Si (Im-3m), dilute Mo solute | ML-r2SCAN meta-GGA | ΔH_sol (elemental solute reference): 0.90 eV
CaPdF6(01-12)/SrMoO4(001) stack, fit 2 | ML-r²SCAN+rVV10 (remark: this method failed a lab check) | work of separation: 0.67 J m-2
B15H20N4 (Cc, monoclinic) | ML-r²SCAN+rVV10 | mh*: 15.2 m0
Sr2(PbN2)BrCl (Cm) | ML-HSE06 hybrid DFT | predicted Eg: 2.40 eV